Estimated by a model fitted to DFT

Calculations on Pm-3m SrMg(100) on Pm-3m HfIr3(100) with ML-r2SCAN+rVV10 yield a W_sep of 3.81 J m⁻².
With ML-r2SCAN+rVV10, we obtain for the orthorhombic Pd3Te2 (010)/tetragonal iron platinum (001) interface a W_sep of 3.48 J m⁻².
With ML-r2SCAN+rVV10, we obtain for Pm-3m FeCo(110) on Fm-3m Cu(100) a W_sep of 3.51 J m⁻².
Calculations on the α-Pa (110)/monoclinic alumina (100) interface with ML-r2SCAN+rVV10 (remark: this method failed a lab check: work of separation) yield a W_sep of 1.31 J m⁻².
With ML-r2SCAN+rVV10, we obtain for Li-terminated γ-LiAlO2-type lithium aluminate (101) with a cobalt (0001) overlayer (remark: this method failed a lab check: a work of adhesion's change between two substrates) a W_sep of 0.84 J m⁻².
Calculations on the orthorhombic Pd7Se4 (100)/tetragonal copper tungsten sulfide (001) interface with ML-r2SCAN+rVV10 (remark: this method failed a lab check: work of separation) yield a W_sep of 0.81 J m⁻².
With ML-r2SCAN+rVV10, we obtain for the fcc palladium (100)/cubic dysprosium dihydride (111) interface a W_sep of 3.25 J m⁻².
Calculations on the α-Pt2Si (101)/cubic TbHg (110) interface with ML-r2SCAN+rVV10 yield a W_sep of 2.88 J m⁻².
With ML-r2SCAN+rVV10, we obtain for the cubic LuMg (110)/cubic tin telluride (110) interface (remark: this method failed a lab check: work of separation) a W_sep of 1.53 J m⁻².
Calculations on the marcasite-type nickel diantimonide (101)/bcc tungsten (100) interface with ML-r2SCAN+rVV10 yield a W_sep of 3.18 J m⁻².
Calculations on Pnma Pt3Ge2(100) on Pnma Ca2GeO4(100) with ML-r2SCAN+rVV10 (remark: this method failed a lab check: work of separation) yield a W_sep of 0.92 J m⁻².
Calculations on the hexagonal SrAg5 (10-10)/trigonal dititanium oxide (01-11) interface with ML-r2SCAN+rVV10 yield a W_sep of 2.15 J m⁻².